ML-r²SCAN+U predicts that BeFe2VO6 (Immm) has a largest site-resolved magnetic moment of 4 Bohr magnetons.